Surrogate-model predictions

Within ML-predicted HSE06, Be on Ge's site next to F on Ge's site in diamond-cubic Ge (space group Fd-3m) is found to have a binding energy (Fermi level at the conduction band's bottom) of 0.83 eV.